Machine-learning estimates, not calculations

bixbyite Sc2O3, +1 state of diffusing Cu interstitials by surrogate HSE06 → hopping barrier for long-range diffusion 1.07 eV
LaAlO3 (R-3c), interstitial cobalt diffusion, rhombohedral, charge +3 by ML-predicted r2SCAN → diffusion barrier 2.66 eV
ZrO2 (P42/nmc), interstitial Ag diffusion, tetragonal, charge +2 by ML-HSE06 → migration enthalpy 1.8 eV
Hf0.5Zr0.5O2 in hafnia's polar orthorhombic form, with Hf and Zr in alternate (001) planes, 0 state of Cu atom at an interstitial site by estimated HSE06 → long-range migration barrier 1.19 eV